Task: estimate the ML-HSE06 on a learned potential's paths result for O migration by the vacancy mechanism in Mn2As2O7 (space group P21/c) (charge: -2, path: the easiest).
Answer: migration barrier 0.65 eV

Task: estimate the ML-HSE06 on a learned potential's paths result for interstitial N (N_i) diffusion in Hf11ScN16 (space group P2) (ion charge: 2, path: the easiest).
Answer: migration barrier 1.39 eV

Q: What does ML-r2SCAN+rVV10 on a learned potential's paths give for interstitial Al (Al_i) diffusion in ordered AlSb0.5As0.5 (space group P-4m2) (path: the easiest)?
A: The migration barrier is 0.61 eV.

Task: estimate the ML-HSE06 on a learned potential's paths result for Mn vacancy migration in Mn3O8Te2 (space group C2/c) (ion charge: 2, path: the easiest).
Answer: migration barrier 1.12 eV

Task: estimate the ML-r2SCAN on a learned potential's paths result for interstitial Pd (Pd_i) diffusion in AlPdBa (space group P4/nmm) (path: the easiest).
Answer: migration barrier 0.63 eV

Task: estimate the ML-r2SCAN+U on a learned potential's paths result for Li migration by the vacancy mechanism in Li2CuFeO4 (space group P2/c) (charge: 2, path: the easiest).
Answer: migration barrier 0.66 eV

Task: estimate the ML-r2SCAN on a learned potential's paths result for Sb vacancy migration in Cu3SbS3 (space group P213) (ion charge: 2, path: the easiest).
Answer: migration barrier 0.72 eV

Task: estimate the ML-r2SCAN+rVV10 on a learned potential's paths result for Sc migration by the interstitial mechanism in ScO3 (space group Cmcm) (path: the easiest).
Answer: migration barrier 1.23 eV

Q: What does ML-HSE06 on a learned potential's paths give for V migration by the vacancy mechanism in CaV4O10 (space group P-1) (charge: 2, path: the easiest)?
A: The migration barrier is 1.72 eV.

Q: What does ML-r2SCAN on a learned potential's paths give for O vacancy migration in Ta2Ba2O7 (space group P-3m1) (ion charge: -2, path: the easiest)?
A: The migration barrier is 0.82 eV.

Q: What does ML-r2SCAN+rVV10 on a learned potential's paths give for Ge vacancy migration in GeY4Se7 (space group P-3m1) (ion charge: 2, path: the easiest)?
A: The migration barrier is 1.33 eV.

Q: What does ML-r2SCAN+rVV10 on a learned potential's paths give for interstitial S (S_i) diffusion in arsenic(III) sulfide (space group C2/m) (path: the easiest)?
A: The migration barrier is 0.51 eV.

Task: estimate the ML-r2SCAN+rVV10 on a learned potential's paths result for Te vacancy migration in Ag2CsTe2 (space group Pnma) (ion charge: -2, path: the easiest).
Answer: migration barrier 0.73 eV

Q: What does ML-HSE06 on a learned potential's paths give for interstitial Fr (Fr_i) diffusion in Pb5FrCl11 (space group C2/m) (ion charge: 1, path: the easiest)?
A: The migration barrier is 0.42 eV.

Q: What does ML-r2SCAN+rVV10 on a learned potential's paths give for interstitial S (S_i) diffusion in Mg2Cs2S3 (space group C2/m) (path: the easiest)?
A: The migration barrier is 0.64 eV.

Task: estimate the ML-r2SCAN on a learned potential's paths result for Ti vacancy migration in V2TiO6 (space group Pbcn) (ion charge: 2, path: the easiest).
Answer: migration barrier 1.92 eV

Task: estimate the ML-r2SCAN on a learned potential's paths result for F migration by the interstitial mechanism in Na2TlAgF6 (space group R3) (charge: -1, path: the easiest).
Answer: migration barrier 0.32 eV

Q: What does ML-r2SCAN on a learned potential's paths give for Ge vacancy migration in Ge3V (space group P-4m2) (path: the easiest)?
A: The migration barrier is 0.28 eV.

Task: estimate the ML-HSE06 on a learned potential's paths result for O vacancy migration in nickel stannate (space group R-3) (ion charge: -2, path: the easiest).
Answer: migration barrier 1.14 eV

Q: What does ML-r2SCAN+rVV10 on a learned potential's paths give for S vacancy migration in niobium disulphide (space group P-3m1) (path: the easiest)?
A: The migration barrier is 1.12 eV.

Q: What does ML-r2SCAN+rVV10 on a learned potential's paths give for interstitial Li (Li_i) diffusion in GaMgLiSe3 (space group Cm) (ion charge: 1, path: the easiest)?
A: The migration barrier is 0.36 eV.

Q: What does ML-r2SCAN on a learned potential's paths give for Te vacancy migration in Al2CoTeO8 (space group Cmmm) (ion charge: 2, path: the easiest)?
A: The migration barrier is 2.90 eV.

Q: What does ML-r2SCAN on a learned potential's paths give for Li migration by the vacancy mechanism in LiI·H2O (space group Pmma) (charge: 2, path: the easiest)?
A: The migration barrier is 0.35 eV.

Q: What does ML-HSE06 on a learned potential's paths give for Eu vacancy migration in EuO2 (space group I4/mmm) (ion charge: 2, path: the easiest)?
A: The migration barrier is 2.29 eV.

Task: estimate the ML-r2SCAN+rVV10 on a learned potential's paths result for interstitial Lu (Lu_i) diffusion in GaLu5S9 (space group P-1) (ion charge: 2, path: the easiest).
Answer: migration barrier 1.90 eV

Task: estimate the ML-r2SCAN on a learned potential's paths result for interstitial Mg (Mg_i) diffusion in WMgN2 (space group P63mc) (path: the easiest).
Answer: migration barrier 0.70 eV

Q: What does ML-HSE06 on a learned potential's paths give for interstitial Cu (Cu_i) diffusion in copper magnesium tin sulfide (space group I-42m) (ion charge: 1, path: the easiest)?
A: The migration barrier is 0.22 eV.

Task: estimate the ML-r2SCAN on a learned potential's paths result for Ga vacancy migration in CuGa5Si11N20 (space group Cm) (ion charge: 2, path: the easiest).
Answer: migration barrier 1.88 eV

Task: estimate the ML-r2SCAN on a learned potential's paths result for Co migration by the vacancy mechanism in La4CoRh (space group C2/m) (path: the easiest).
Answer: migration barrier 1.16 eV

Q: What does ML-r2SCAN on a learned potential's paths give for interstitial Sn (Sn_i) diffusion in Sn3PtCa (space group I4mm) (path: the easiest)?
A: The migration barrier is 0.17 eV.

Q: What does ML-HSE06 on a learned potential's paths give for interstitial Sr (Sr_i) diffusion in SrGe4O9 (space group P321) (ion charge: 2, path: the easiest)?
A: The migration barrier is 0.97 eV.

Task: estimate the ML-r2SCAN on a learned potential's paths result for Ti vacancy migration in WTi3N2 (space group R-3m) (path: the easiest).
Answer: migration barrier 2.56 eV